Surrogate-model predictions

| Formula | Space group | Case | Method | Remark | Transition level above valence band (0/-1) [eV] |
|---|---|---|---|---|---|
| α-quartz SiO2 | P3221 | vacancy of Si next to interstitial Na | surrogate HSE06 | shallow levels aren't counted | 2.73 |